- crystalline NbTiN₂ on top of SiO₂: ML-r2SCAN (remark: a learned potential made the glass) unrelaxed work of separation 0.8 J/m²
- NiHf on top of HfO₂: ML-r2SCAN (remark: a learned potential made the glass) unrelaxed work of separation 3.5 J/m²
- LaW on top of Al₂O₃: ML-r2SCAN (remark: a learned potential made the glass) unrelaxed work of separation 2.6 J/m²
- NiZn on amorphous ZrO2 with 2 O/nm² between them: ML-r2SCAN (remark: a learned potential made the glass) unrelaxed work of separation 2.1 J/m²
- Cd₃Rh on top of ZrO₂, with 4.5 interfacial O atoms per nm²: ML-r2SCAN (remark: a learned potential made the glass) unrelaxed work of separation 2.8 J/m²
- La₃Ta on top of HfO₂: ML-r2SCAN (remark: a learned potential made the glass) unrelaxed work of separation 3.1 J/m²
- PtMg on top of HfSiO₄: ML-r2SCAN (remark: a learned potential made the glass) unrelaxed work of separation 1.6 J/m²
- crystalline Ti₃AlN₄ on top of HfO₂, with 7 interfacial O atoms per nm²: ML-r2SCAN (remark: a learned potential made the glass) unrelaxed work of separation 5.1 J/m²
- CoAg on top of ZrO₂: ML-r2SCAN (remark: a learned potential made the glass) unrelaxed work of separation 0.5 J/m²
- crystalline Ti₃Zn on top of ZrO₂, with 4.5 interfacial O atoms per nm²: ML-r2SCAN (remark: a learned potential made the glass) unrelaxed work of separation 4.2 J/m²
- MgMo on top of SiO₂: ML-r2SCAN (remark: a learned potential made the glass) unrelaxed work of separation 1.3 J/m²
- crystalline HfNbN2 on amorphous ZrO2: ML-r2SCAN (remark: a learned potential made the glass) unrelaxed work of separation 1.8 J/m²
- largely disordered Hf3Ni on amorphous Al2O3: ML-r2SCAN (remark: a learned potential made the glass) unrelaxed work of separation 4.2 J/m²
- Ni₃Pt on top of HfSiO₄: ML-r2SCAN (remark: a learned potential made the glass) unrelaxed work of separation 1.1 J/m²
- crystalline W₃VN₄ on top of Al₂O₃: ML-r2SCAN (remark: a learned potential made the glass) unrelaxed work of separation 1.2 J/m²
- crystalline Zr3W on amorphous HfO2: ML-r2SCAN (remark: a learned potential made the glass) unrelaxed work of separation 3.7 J/m²